Within an ML model of the study of a defect (r²SCAN, against HSE06's band edges), interstitial Cd in GdAlO3 (space group R3c) (remark: further charges may be stable) is found to have a defect formation energy at mid-gap under the most favorable growth conditions of 6.79 eV.
The (01-12) surface of Sc6Sb2TeSe4 (space group R-3m) was studied in an ML model of the study of adsorption in HSE06+D4 (starting from r²SCAN's structures), where its adsorption energy ΔE_S calculated with HSE06+D4 equals -1.86 eV.
Within ML-r²SCAN+rVV10, amorphous Si74H26 oxide (remark: a learned potential made the glass) is found to have an energy of formation of -2.78 eV atom⁻¹.
Within ML-DFT (r2SCAN), a neutral N vacancy in NaSm2WN7 (space group Fddd) (N-rich) is found to have a defect formation energy of 0.34 eV.